Estimated by a model fitted to DFT

ML-DFT-HSE06 run on corundum alumina, Luᵢ diffusion, q = +1 finished: migration barrier = 2.51 eV
ML-predicted DFT-r2SCAN run on HfO2 (space group P21/c), Fe migration by the interstitial mechanism, monoclinic, charge +4 finished: migration barrier = 3.06 eV
surrogate DFT-r2SCAN run on rock salt tantalum carbide, vacancy-assisted diffusion of substitutional antimony on tantalum sites finished: migration barrier = 4.68 eV
ML-DFT-r2SCAN run on GaP (gallium phosphide), Mnᵢ diffusion, q = +3 finished: migration barrier = 1.15 eV
ML-predicted DFT-r2SCAN run on CdTe (cadmium telluride), Snᵢ diffusion, q = +2 finished: migration barrier = 0.9 eV
ML-estimated DFT-r2SCAN run on GaN (gallium nitride), Mnᵢ diffusion, q = 0 finished: migration barrier = 0.83 eV
surrogate DFT-HSE06 run on rutile germanium dioxide, Coᵢ diffusion, q = +3 finished: migration barrier = 1.41 eV
ML-DFT-r2SCAN run on cuprite cuprous oxide, Siᵢ diffusion, q = +4 finished: migration barrier = 0.97 eV